Surrogate-model predictions

With surrogate r2SCAN+rVV10, we obtain for P-3m1 HfS2(0001) on R-3m Ba3P2O8(0001) an interfacial work of separation of 0.25 J/m².
With surrogate r2SCAN+rVV10, we obtain for cubic TmMg(100) grown on tetragonal Na₂HgO₂(001) (remark: this method failed a lab check: work of separation) an interfacial work of separation of 1.96 J/m².
Calculations on C2/m MgV2O6(001) on F-43m GaN(100) with surrogate r2SCAN+rVV10 yield an interfacial work of separation of 2.28 J/m².
With surrogate r2SCAN+rVV10, we obtain for rhombohedral ScCl₃(0001) grown on trigonal MgI₂(0001) an interfacial work of separation of 0.17 J/m².
With surrogate r2SCAN+rVV10, we obtain for rhombohedral MgPSe₃(0001) grown on orthorhombic Ca₃SiO(110) an interfacial work of separation of 1.18 J/m².
With surrogate r2SCAN+rVV10, we obtain for tetragonal In(101) grown on cubic GaN(111)A (remark: this method failed a lab check: work of separation) an interfacial work of separation of 2.25 J/m².
Calculations on tetragonal TaRu(101) grown on cubic AgBr(100) with surrogate r2SCAN+rVV10 (remark: this method failed a lab check: work of separation) yield an interfacial work of separation of 1.69 J/m².
With surrogate r2SCAN+rVV10, we obtain for tetragonal Nb₅Te₄(110) grown on tetragonal In(101) an interfacial work of separation of 0.72 J/m².
With surrogate r2SCAN+rVV10, we obtain for Ca(001) on a ZrN(001) (rock salt structure) substrate (remark: this method has passed no lab check, and failed one on pairs that react) an interfacial work of separation of 1.3 J/m².
Calculations on tetragonal BaWO₄(001) grown on tetragonal TmOI(001) with surrogate r2SCAN+rVV10 yield an interfacial work of separation of 0.32 J/m².
With surrogate r2SCAN+rVV10, we obtain for cubic Bi₂Ir₂O₇(111) grown on hexagonal BN(0001) (remark: this method failed a lab check: work of separation) an interfacial work of separation of 0.53 J/m².
With surrogate r2SCAN+rVV10, we obtain for tetragonal Bi₂O₂Te(103) grown on rhombohedral RbSmO₂(101̄4) an interfacial work of separation of 0.73 J/m².
Calculations on hexagonal Zr(101̄0) grown on tetragonal CdSiAs₂(110) with surrogate r2SCAN+rVV10 (remark: this method failed a lab check: work of separation) yield an interfacial work of separation of 2.69 J/m².
Calculations on orthorhombic Cr₃C₂(001) grown on cubic MgIn₂S₄(100) with surrogate r2SCAN+rVV10 (remark: this method failed a lab check: work of separation) yield an interfacial work of separation of 2.41 J/m².
Calculations on tetragonal PdHg(101) grown on cubic Ag(110) with surrogate r2SCAN+rVV10 yield an interfacial work of separation of 2 J/m².
With surrogate r2SCAN+rVV10, we obtain for tetragonal AuI(001) grown on orthorhombic PbZrO₃(001) an interfacial work of separation of 0.37 J/m².